Surrogate-model predictions for materials that may not exist (not simulated directly)

With ML-r2SCAN meta-GGA, we obtain for K solute in Rh at 700 K a GB segregation free energy of -1.71 eV.

Calculations on Rh solute in Mo at 900 K with ML-r2SCAN meta-GGA yield a GB segregation free energy of -1.21 eV.